Rough figures, taken from calculations and perturbed at random

When the nitrogen-yttrium pair (N_O–Y_Hf) in monoclinic hafnium dioxide (space group #14) is calculated with approximate HSE06 (remark: the host may rearrange around N_O–Y_Hf(+1)), the binding energy (positive if they attract) (N_O(+2) + Y_Hf(-1) → N_O–Y_Hf(+1)) is 0.42 eV.